However they are worded, all statements below give machine-learned estimates of the named method's results, not calculations or measurements. Some random noise has been added.

Within surrogate DFT-r2SCAN, the segregation energy for one manganese atom in an interstitial position at the Si (001) face beneath a layer of TiIr$_{3}$ (relaxed from COD 1523588) (remark: an idealized interface) comes to about -2.4 eV.
For niobium at an interstitial site at the interface of amorphous Sc$_{0.8}$Y$_{0.2}$O$_{1.5}$ on Si (001) (remark: an idealized interface; a learned potential made the glass), the interfacial segregation energy at the surrogate DFT-r2SCAN level of theory is -0.19 eV.
Here the dopant segregation energy for a single phosphorus atom replacing Si at the TaGe$_{2}$/Si (001) interface (remark: an idealized interface) is given by surrogate DFT-r2SCAN as about -0.9 eV.
Using surrogate DFT-r2SCAN, we find that the interfacial segregation energy for the YCu$_{2}$/Si (111) heterointerface hosting substitutional nitrogen on the Si site (remark: an idealized interface) is about -2.5 eV.
The surrogate DFT-r2SCAN functional places the segregation energy (dopant energy at the best interface site minus that inside the semiconductor) for indium substituting for Si at the buried interface of TaNi$_{2}$Ga (relaxed from COD 1522471)-covered Si (110) (remark: an idealized interface) at -1.5 eV.
Our surrogate DFT-r2SCAN estimate of the segregation energy (minimum dopant energy over interface sites minus its energy within the semiconductor) for the hydrogen interstitial at an interface site in the TiSi$_{2}$ (C54)/Ge (110) stack (remark: an idealized interface) is -1.3 eV.
